Nb6Mo5Ti (Immm) | ML-DFT-r2SCAN | estimated band gap E_g: 0.00 eV
Ir2Si on a ZnTe (110) substrate | ML-DFT-r2SCAN | interfacial energy: 1.23 J/m^2
SnCu2BaS4 (P3_121, #152) | ML-DFT-r2SCAN | estimated band gap E_g: 0.81 eV
Ba6Te4S4O (P1) | ML-r2SCAN+rVV10 | estimated band gap E_g: 1.09 eV
Bi3S2(001) slab (I4/mmm, #139) | ML-optB86b-vdW | work function φ: 4.36 eV
La2SC (P6_3/mmc, #194) | ML-DFT-r2SCAN | estimated band gap E_g: 0.08 eV
Al0.5Er0.5O1.09N0.27 on Ge | ML-r2SCAN with hybrid band edges (remark: a learned potential made the glass; this method failed a lab check; 4f levels left out) | conduction-band offset (Al0.5Er0.5O1.09N0.27 minus Ge): 2.40 eV
MgSeO3 (Pnma), Mo on O's site | ML-DFT-HSE06 (remark: further charges may be stable) | (+/0) CTL above the VBM: 2.71 eV